{"formula": "BaSrIrO6", "sg": "P312", "xc": "ML-r2SCAN+U", "hole eff. mass (ab plane) [m_0]": 8.0}
{"formula": "Pd₄LaHf", "sg": "F-43m, no. 216", "xc": "ML-r2SCAN meta-GGA", "reflectance at 650 nm [%]": 56.7}
{"formula": "Ga₆Sr₂O₁₁", "sg": "Pnnm, no. 58", "case": "Sn_{Ga}, defect formation energy minimized over growth conditions", "xc": "ML-r2SCAN with HSE06 band edges", "remark": "further charges may be stable", "formation energy at the VBM for charge state +1 [eV]": -2.78}
{"formula": "In₀.₁₈₇₅Ga₀.₈₁₂₅As₀.₆₈₇₅Sb₀.₃₁₂₅/In₀.₄₃₇₅Al₀.₅₆₂₅As₀.₃₇₅P₀.₆₂₅ heterojunction, (001) orientation, at the in-plane lattice constant of GaSb", "xc": "ML-HSE06+SOC", "estimated band gap Eg of the first layer [eV]": 0.232}
{"formula": "Ni₃Ru₂Th", "sg": "Cmmm, no. 65", "xc": "ML-revTPSS", "Fermi-level spin polarization magnitude [%]": 5.4}
{"formula": "PbN₂S₂", "sg": "C2/m, no. 12", "xc": "ML-r2SCAN+rVV10 shifted to the HSE06 gap", "lowest photon energy with direct absorption coefficient α_dir ≥ 10 μm⁻¹ [eV]": 2.96}
{"formula": "Ba₃Sr₂Si₃Pt", "sg": "P4mm, no. 99", "xc": "ML-r2SCAN meta-GGA", "density of states at the Fermi level [per eV per atom]": 0.291}
{"formula": "La5Tb10Sn18", "sg": "P-62m", "xc": "ML-r2SCAN meta-GGA", "N(EF) with SOC [per eV per atom]": 0.392}
{"formula": "Zn₂HgMg₂Se₅", "sg": "I-4m2, no. 119", "xc": "ML-r2SCAN+rVV10", "single-crystal elastic constant C44 [GPa]": 26.2}
{"formula": "P-3m1 SrMg₂As₂ (0001) on a Pnnm RuAs₂ (001) substrate, lattice match 2", "xc": "ML-r2SCAN+rVV10 with HSE06 band edges", "conduction band offset ΔEc (positive if lower in the substrate) [eV]": 0.32}
{"formula": "Rh3Pt2Sn2", "sg": "C2/m", "xc": "ML-r2SCAN meta-GGA", "DOS at the Fermi level [per eV per atom]": 0.79}
{"formula": "P63/mcm Sc5Si3(10-11) on Cmcm SrSn(111), fit 4", "xc": "ML-r2SCAN+rVV10", "contact potential difference V_CPD [eV]": -0.14}
{"formula": "Zr₃NaBaB₃₆H₃₉", "sg": "Cc, no. 9", "xc": "ML-r2SCAN shifted to the HSE06 gap", "estimated offset of the absorption onset above the band gap [eV]": 0.028}
{"formula": "BaMnAsF", "sg": "P4/nmm", "xc": "ML-r2SCAN meta-GGA", "single-crystal elastic constant C12 [GPa]": 22}
{"formula": "N8H8Cl2O4As", "sg": "P-1", "xc": "ML-r2SCAN+rVV10", "effective hole mass for density of states calculations [m_0]": 8.8}
{"formula": "Al₃La₄", "sg": "P6/mmm, no. 191", "xc": "ML-r2SCAN meta-GGA", "bare intraband plasma frequency ħω_p [eV]": 3.51}
{"formula": "Pt₃RhGe₂", "sg": "Pmc2₁, no. 26", "xc": "ML-r2SCAN meta-GGA", "visible light transmission (VLT) through a 10 nm film [%]": 21.5}
{"formula": "Co₂Fe₂GaZn₅Mn₃", "sg": "Pbam, no. 55", "xc": "ML-r2SCAN meta-GGA", "μ0M [T]": 1.259}
{"formula": "Fe₂FrCl₇", "sg": "Pnma, no. 62", "xc": "ML-r2SCAN+U+rVV10", "average volume per atom [A^3/atom]": 30.1}
{"formula": "Sr₃In₄As₈Pd₅Au₃", "sg": "Immm, no. 71", "xc": "ML-r2SCAN meta-GGA", "total magnetic moment per atom [Bohr magnetons per atom]": 0.000}
{"formula": "Ga₂Te₂Se", "sg": "Pmn2₁, no. 31", "xc": "ML-r2SCAN+rVV10 and r2SCAN", "ν of the strongest IR band [1/cm]": 215}
{"formula": "Ru3Cu", "sg": "Imm2", "xc": "ML-r2SCAN meta-GGA", "plasmonic quality factor −ε1/ε2 at 633 nm": 0.17}
{"formula": "P-62m TaN (10-10)/Fm-3m Co₂FeAl (111)", "xc": "ML-r2SCAN+rVV10", "contact potential difference V_CPD [eV]": -0.02}
{"formula": "La₉Cu₄P₂₁Ir₂", "sg": "P2/m, no. 10", "xc": "ML-r2SCAN meta-GGA", "interband ε2 at 2 eV": 12.0}
{"formula": "GaPdLa", "sg": "Pnma, no. 62", "case": "neutral V_{Pd}, palladium chemical potential at its upper limit", "xc": "ML-r2SCAN meta-GGA", "defect formation energy (no ionic relaxation) [eV]": 2.23}
{"formula": "Al₁₆CdSr₇O₃₂", "sg": "Fmm2, no. 42", "xc": "ML-r2SCAN0", "estimated smallest direct gap [eV]": 6.75}
{"formula": "V₂BaO₂F₈", "sg": "C2/m, no. 12", "xc": "ML-r2SCAN meta-GGA", "r2SCAN band gap without spin-orbit coupling [eV]": 3.83}
{"formula": "Ba4PrB2PC4", "sg": "Cmcm", "xc": "ML-r2SCAN meta-GGA", "ρ × λ (worst axis) [×10⁻¹⁶ Ω m²]": 142}
{"formula": "TaMn", "sg": "Pnma", "xc": "ML-r2SCAN meta-GGA", "C_abs/V of a small sphere in water (400–700 nm) [μm²/μm³]": 8.71}
{"formula": "Hg₂NaSe₂I", "sg": "P6₂22, no. 180", "xc": "ML-r2SCAN meta-GGA", "total integrated IR intensity [km/mol]": 767}
{"formula": "Hg₂Cd₃Sc₃Cs₂Br₁₅", "sg": "Pc, no. 7", "xc": "ML-HSE06 hybrid DFT", "estimated Eg^SOC [eV]": 2.55}
{"formula": "Au₄CuN₁₀H₁₀Cl₂", "sg": "P-1, no. 2", "xc": "ML-r2SCAN+rVV10", "longitudinal elastic wave velocity (vl) [km s⁻¹]": 2.82}